Neither calculated nor measured, every value below is a machine-learned model's estimate of what the named method would find. Some random noise has been added.

This section concerns ruthenium aluminide (110) bonded to B-terminated aluminium diboride-type zirconium diboride (0001) with 7.3 atoms of Ti per square nanometre in between (remark: this method has passed no lab check, and failed one on pairs that react), whose relaxed interfacial work of separation in ML-r2SCAN+rVV10 is about 4.5 J m-2.
The ML-HSE06 hybrid DFT number for the E_b for neutral defects (isolated defects minus complex) of a Sr_Ge-Li_i pair in diamond-cubic germanium is about 1.6 eV.
The short answer is that the ML-HSE06 hybrid DFT binding energy (neutral pair from neutral constituents, energy released on pairing) for Sb on As's site next to interstitial Na in CuAu-I ordered InGaAs2 (P-4m2, an ordered alloy) is 0.4 eV.
Turning to ζ-Fe2N-type ditungsten carbide (111) covered first with Cl at 3.4 atoms per nm² and then with thallium(0001) (remark: this method has passed no lab check, and failed one on pairs that react), the ML-r2SCAN+rVV10 work of separation (relaxed, with the impurity staying on whichever surface gives the lower energy) amounts to about 0.94 J m-2.
For a system consisting of an interface holding 12.2 H atoms per square nanometre between bismuth(0001) and Al-terminated 211 MAX-type vanadium aluminum carbide (0001) (remark: not checked against measurements), the ML-r2SCAN meta-GGA relaxed interfacial work of separation is 0.0 J m-2.
Within the ML-HSE06 hybrid DFT approximation, the E_bind for neutral defects (energy cost of separating the pair) for B on Ge's site next to interstitial F in diamond-cubic Ge (Fd-3m) takes the value 0.5 eV.
Note that the ML-r2SCAN meta-GGA interfacial segregation energy for one Se atom in place of a host Si atom at the interface that silicon(110) forms with titanium aluminide (remark: an idealized interface) is about -2.5 eV.
The dopant segregation energy for a substitutional Mg atom where a-Mg<sub>0.8</sub>Al<sub>0.2</sub>O<sub>1.1</sub> meets silicon(100) (remark: an idealized interface; a learned potential made the glass), according to ML-r2SCAN meta-GGA, is -1.3 eV.
Question: For a strontium–fluorine defect pair (Sr<sub>Ge</sub>–F<sub>Ge</sub>) in zinc-blende Si<sub>0.5</sub>Ge<sub>0.5</sub> (ordered alloy), what is the binding energy (positive if they attract) (between neutral defects) in ML-HSE06 hybrid DFT? Answer: 2.87 eV.
At the ML-HSE06 hybrid DFT level, the pairing energy (neutral pair from neutral constituents, positive = bound) for V_O–Cr_Ti in anatase (TiO2) is 2.4 eV.
Method: ML-HSE06 hybrid DFT; property: pairing energy (neutral defects, > 0 is attractive); structure: Pd_Ca-Agᵢ in fluorite CaF₂; value: 2.7 eV.
Within ML-r2SCAN meta-GGA, the relaxed separation work (lower of the values for leaving the impurity on the film or on the substrate) for the interface between calcium(111) and Al-terminated 211 MAX-type Ti<sub>2</sub>AlC(0001) containing 3.1 H atoms per square nanometre (remark: not checked against measurements) comes to about 1.61 J m-2.
The ML-r2SCAN meta-GGA number for the relaxed work of separation (impurity left on the energetically preferred surface) of a layer of silver(001) on a substrate of Sr-terminated orthorhombic perovskite-type strontium hafnate (010) with 13.5 atoms of B per square nanometre sandwiched between them (remark: not checked against measurements) is 0.93 J m-2.
In the ML-HSE06 hybrid DFT description of the complex formed by a Ta interstitial defect and a Fe substitutional in elemental silicon (Si), the Eb (neutral pair from neutral constituents, isolated defects minus complex) is 2.6 eV.
The ML-HSE06 hybrid DFT number for the binding energy for neutral pair from neutral constituents (> 0 is attractive) of a boron–nitrogen defect pair (B_Ge–N_Ge) in Ge is 0.45 eV.
